Estimated by a model fitted to DFT

| Crystal | Space group | System | Functional | Result |
|---|---|---|---|---|
| 3C-SiC | F-43m | Ti on the Si site next to a N atom at an interstitial site | surrogate HSE06 | defect-pair binding energy for Ti_Si(0) + N_i(-1) → Ti_Si–N_i(-1) 1.16 eV |
| alpha-quartz SiO2 | P3221 | nearest-neighbor pair of a K atom at an interstitial site and a vacancy on the Si site | estimated HSE06 | binding energy (Fermi level at mid-gap) 3.82 eV |
| wurtzite AlN | - | Ca_Al-N_i complex | ML-HSE06 | stabilization energy of the pair in Ca_Al(-1) + N_i(0) → Ca_Al–N_i(-1) 0.52 eV |
| monoclinic HfO2 | - | Nb substituting for Hf in the first coordination shell of a single F interstitial | ML-estimated HSE06 | binding energy when E_F lies at the host's own trapped hole's level -0.43 eV |
| bulk hexagonal BN | - | Nb occupying one B site adjacent to the In-on-B substitution | ML-estimated HSE06 | association energy for In_B(0) + Nb_B(+1) → In_B–Nb_B(+1) 0.67 eV |
| sapphire (Al2O3) | - | Ag on Al's site next to Ga on O's site | ML-HSE06 | complex binding energy for total charge -2 0.87 eV |
| germanium | - | Mo_Ge-Sb_Ge pair | ML-predicted HSE06 | association energy for Mo_Ge(+1) + Sb_Ge(+1) → Mo_Ge–Sb_Ge(+2) -0.14 eV |